These calculated values have been blurred a little, so none is exact.

Method: approximate r²SCAN; property: vacancy formation energy; structure: Ge migration by the vacancy mechanism in Ti (P63/mmc, hcp, on Ti's site, paired with a vacancy of Ti); value: about 2.82 eV.
Q: What is the approximate r²SCAN energy of segregation to the interface from within In0.5Al0.5As for the N-on-As or N-on-P substitutional defect at the interface of In0.5Al0.5As on (001) InP (0.72×10¹⁴ per cm²)? A: 0.20 eV.
In this work, the partitioning energy (bulk Ge minus bulk Si) for In substituting for Ge or Si at the Ge/Si(110) heterointerface (1.59×10¹⁴ per cm²) at the approximate HSE level is -0.56 eV.
We consider substitutional Bi on Ge or Si sites at the Si0.75Ge0.25/Si(110) interface (1.19×10¹⁴ per cm²) (remark: the alloy is an ordered stand-in), for which the approximate r²SCAN total energy with the impurity replacing Si in the first atomic layer of Si minus that with it at the main interface site is about 0.00 eV.
The approximate HSE06+SOC functional places the Ec(second layer) - Ec(first layer) for a GaAs/In0.5Ga0.5As0.75P0.25 heterostructure grown on GaAs(001) at about -0.49 eV.
Question: For a vertical GeS/HfS2 heterostructure of monolayers (remark: this method failed a lab check: barrier for holes), what is the Ev(bottom layer) - Ev(top layer) in approximate r2SCAN+rVV10 with HSE06 band edges? Answer: about -1.29 eV.
System: a vertical PtS2/PtSSe heterostructure of monolayers; functional: approximate r2SCAN+rVV10 with HSE06 band edges; Ec(top layer) - Ec(bottom layer): about -0.35 eV.
The pair binding energy for neutral defects (positive means attraction) that approximate HSE assigns to a Sb–Si defect pair (SbGe–SiGe) in Ge is about 0.04 eV.
Approximate HSE dopant energy in bulk In0.5Al0.5As relative to bulk InP for the Zn-on-Al or Zn-on-In substitutional defect at the interface of In0.5Al0.5As on (001) InP (1.43×10¹⁴ per cm²): about -0.2 eV.
Density functional theory with approximate HSE06 (VASP, unrelaxed, k points: 2) puts the E_seg (bulk → site) for P_Ge on the film side of the a-Ti0.62(Si,Ge)0.38/Si0.5Ge0.5 contact (sample 1, site 4, neighbors: 4 Ti + 1 Ge + 2 Si) at about -1.11 eV.
When a (11-21) grain boundary in Ru with C in hole 2 is treated with approximate r2SCAN (Ansatz, on a learned potential's structure, mesh ang: 32), the ΔE_seg per defect is about -0.28 eV.
The approximate r²SCAN prediction for the ΔE relative to the closest pair (lowest found, q = +2, d = 4.91 Å) of a Si–Te defect pair (SiIn–TeAs) in CuAu-I ordered InGaAs2 (an ordered alloy) is about -0.13 eV.
For the E_mig within the (0 0 1) plane for Si migration by the vacancy mechanism in YOF (R-3m, rhombohedral, on Y's site, paired with a vacancy of Y, charge -2), the approximate r²SCAN value is about 2.8 eV.
System: Zn_i migration in θ-Al2O3 (2+ charge state); functional: approximate r²SCAN; 3D migration energy Em (upper bound): 2.12 eV.
At the approximate r2SCAN+rVV10 level, the interface separation energy for the CuS(0001)/ZrN(100) interface is 2.67 J m-2.
We report the approximate r²SCAN 3D migration barrier for Zr migration by the interstitial mechanism in Y2O3 (Ia-3, bixbyite, charge +4) (remark: r2SCAN's barrier changed by -0.51 eV from the smaller supercell to the larger, so it may not be converged in the cell's size; In r2SCAN a form with the displaced host atom further from the guest, or the host further rearranged, lies up to 0.5 eV below the lowest compact form) as about 1.28 eV.
